None of the values below was calculated or measured; each is a machine-learned estimate of what the named method would yield. Some random noise has been added.

Applied to Zn occupying one Ge site at the junction of Ru2Si and Ge(111) (remark: an idealized interface), surrogate r²SCAN gives the best-site segregation energy (interface minus semiconductor interior) as about -1.23 eV.
Within the surrogate r²SCAN approximation, the segregation energy per atom (most stable interface position minus a position inside the semiconductor) for Mo at an interstitial site in the interfacial region of TiPt3/Si(001) (remark: an idealized interface) takes the value -1.75 eV.
The surrogate r²SCAN result for the interfacial segregation energy of S on a host lattice site at the interface of Cd (hcp) on Si(111) (remark: an idealized interface) is about -2.1 eV.
When Rh2Si on SiGe(001) with Sc at an interstitial site at the interface (remark: an idealized interface) is treated with surrogate r²SCAN, the energy of segregation (dopant at the optimal interface site minus dopant in the semiconductor) is -2.7 eV.
Next is the Nb_i defect at the buried interface of TiAl-covered Si(111) (remark: an idealized interface), where surrogate r²SCAN puts the minimum segregation energy (interface minus semiconductor interior, at the most favourable site) at about -2.7 eV.
For reference, the surrogate r²SCAN energy of segregation (dopant at the optimal interface site minus dopant in the semiconductor) for the F_i defect where IrO2 meets Si(110) (remark: an idealized interface) is -1.7 eV.
We consider Sb at a site normally held by Ge at the Ge(110) face beneath a layer of VGe2 (CrSi2 type) (remark: an idealized interface), for which the surrogate r²SCAN interfacial segregation energy (energy at the preferred interface site, taking the semiconductor interior as zero) is -1.1 eV.
The surrogate r²SCAN prediction for the interface segregation energy (lowest-energy interface site minus semiconductor bulk site) of a single C interstitial located at the Si(110)/GdSi boundary (remark: an idealized interface) is about -3.2 eV.
